Surrogate-model predictions

ML-HSE06 gives the Al_{Hf}–Mo_{Hf} pair in monoclinic HfO2 (remark: shallow levels aren't counted) a (-/0) acceptor level above the valence band of 3.55 eV. ML-predicted HSE06 gives the Fe_{Al}–v_{Al} pair in corundum (Al2O3) (remark: shallow levels aren't counted) a (-/0) acceptor level above the valence band of 1.28 eV.